{"formula": "Na9Li3ScIn3F24", "sg": "P-1", "xc": "ML-r2SCAN meta-GGA", "longitudinal sound velocity [km/s]": 4.8}
{"formula": "orthorhombic MgGa₂Al₆", "sg": "Immm, No. 71", "xc": "ML-r2SCAN meta-GGA", "longitudinal sound velocity [km/s]": 5.5}
{"formula": "rhombohedral Ca₂Ga₂PNO₂", "sg": "R-3m, No. 166", "xc": "ML-r2SCAN meta-GGA", "longitudinal sound velocity [km/s]": 7.0}
{"formula": "tetragonal In₄SnAs₂Te", "sg": "I-42m, No. 121", "xc": "ML-r²SCAN+rVV10", "longitudinal sound velocity [km/s]": 3.7}
{"formula": "monoclinic CaAgGe₂O₆", "sg": "C2/c, No. 15", "xc": "ML-r2SCAN meta-GGA", "longitudinal sound velocity [km/s]": 5.1}
{"formula": "tetragonal Sr₂Ca₄PbSiO₂", "sg": "I4/mmm, No. 139", "xc": "ML-r2SCAN meta-GGA", "longitudinal sound velocity [km/s]": 5.2}
{"formula": "rhombohedral Sr₆U₄Ge₂₇Ir₇Pd₃₆", "sg": "R3, No. 146", "xc": "ML-r2SCAN meta-GGA", "longitudinal sound velocity [km/s]": 4.3}
{"formula": "LaBi2O4Te", "sg": "P4/mmm", "xc": "ML-r2SCAN meta-GGA", "longitudinal sound velocity [km/s]": 3.6}
{"formula": "BaTi30Tc28", "sg": "P4/mmm", "xc": "ML-r2SCAN meta-GGA", "longitudinal sound velocity [km/s]": 5.7}
{"formula": "cubic Zn₆PtGa", "sg": "Pm-3, No. 200", "xc": "ML-r2SCAN meta-GGA", "longitudinal sound velocity [km/s]": 4.3}
{"formula": "tetragonal SmPt₂Ge₂", "sg": "I4/mmm, No. 139", "xc": "ML-r2SCAN meta-GGA", "longitudinal sound velocity [km/s]": 3.8}
{"formula": "C30H30N2O16Y2", "sg": "P-1", "xc": "ML-r²SCAN+rVV10", "longitudinal sound velocity [km/s]": 4.2}
{"formula": "Mg3Sc2In3GePt2", "sg": "Cm", "xc": "ML-r2SCAN meta-GGA", "longitudinal sound velocity [km/s]": 4.4}
{"formula": "rhombohedral Ba₃SrGa₃Ir₈Pd", "sg": "R-3m, No. 166", "xc": "ML-r2SCAN meta-GGA", "longitudinal sound velocity [km/s]": 3.9}
{"formula": "tetragonal Ca₃GdY₁₆In₂₀", "sg": "P4/mmm, No. 123", "xc": "ML-r2SCAN meta-GGA", "longitudinal sound velocity [km/s]": 3.9}
{"formula": "Ir3Te2S", "sg": "Immm", "xc": "ML-r2SCAN meta-GGA", "longitudinal sound velocity [km/s]": 4.1}
{"formula": "tetragonal Ba₂Sr₂Nb₄Bi₂Rh₅", "sg": "P4/mmm, No. 123", "xc": "ML-r²SCAN+rVV10", "longitudinal sound velocity [km/s]": 3.5}
{"formula": "tetragonal Al₂CrNi₃SnAu", "sg": "P4/mmm, No. 123", "xc": "ML-r2SCAN meta-GGA", "longitudinal sound velocity [km/s]": 4.8}
{"formula": "rhombohedral LiSc₃Se₄", "sg": "R-3m, No. 166", "xc": "ML-r²SCAN+rVV10", "longitudinal sound velocity [km/s]": 5.0}
{"formula": "orthorhombic ScGa₂", "sg": "Cmcm, No. 63", "xc": "ML-r2SCAN meta-GGA", "longitudinal sound velocity [km/s]": 5.3}
{"formula": "triclinic C₄H₁₄Br₂O₁₀Te₂V₂", "sg": "P-1, No. 2", "xc": "ML-r²SCAN+U+rVV10", "longitudinal sound velocity [km/s]": 3.4}
{"formula": "HfZr3Pt3Se5", "sg": "Imm2", "xc": "ML-r2SCAN meta-GGA", "longitudinal sound velocity [km/s]": 4.1}
{"formula": "orthorhombic YPd₄", "sg": "Imma, No. 74", "xc": "ML-r2SCAN meta-GGA", "longitudinal sound velocity [km/s]": 4.5}
{"formula": "monoclinic Li₂SeO₄", "sg": "C2/c, No. 15", "xc": "ML-r2SCAN meta-GGA", "longitudinal sound velocity [km/s]": 4.7}
{"formula": "Sn3Mo2Pt3O10", "sg": "P21", "xc": "ML-r2SCAN meta-GGA", "longitudinal sound velocity [km/s]": 3.5}
{"formula": "triclinic C₁₀H₄Br₄S₂", "sg": "P-1, No. 2", "xc": "ML-r²SCAN+rVV10", "longitudinal sound velocity [km/s]": 2.7}
{"formula": "orthorhombic MgPt₃Ru₄", "sg": "Pmmm, No. 47", "xc": "ML-r2SCAN meta-GGA", "longitudinal sound velocity [km/s]": 5.3}
{"formula": "V7Fe7Co7SnSb2", "sg": "Pm-3m", "xc": "ML-r2SCAN meta-GGA", "longitudinal sound velocity [km/s]": 5.9}
{"formula": "monoclinic V₈InGaW₁₀Au", "sg": "C2/m, No. 12", "xc": "ML-r2SCAN meta-GGA", "longitudinal sound velocity [km/s]": 5.0}
{"formula": "cubic Sc₁₂Hf₆In", "sg": "Im-3, No. 204", "xc": "ML-r2SCAN meta-GGA", "longitudinal sound velocity [km/s]": 4.3}
{"formula": "hexagonal KZr₂O₃", "sg": "P6₃/mmc, No. 194", "xc": "ML-r2SCAN meta-GGA", "longitudinal sound velocity [km/s]": 6.7}
{"formula": "trigonal ordered Sr₀.₅Ca₀.₅NdCo₂", "sg": "P3m1, No. 156", "xc": "ML-r2SCAN meta-GGA", "longitudinal sound velocity [km/s]": 3.3}